ML estimates for known or invented materials (not first-principles results)

V6GaAs (Pm-3) by ML-r²SCAN => formation energy -0.36 eV per atom
MgHf3Mn8 (R3m, no. 160) by ML-GGA-PBEsol => formation energy -0.11 eV per atom
Ca2TeO5 (P21/c, no. 14) by ML-r²SCAN => formation energy -2.34 eV per atom
Si2Se5 (C2, no. 5) by ML-r2SCAN+rVV10 => formation energy -0.38 eV per atom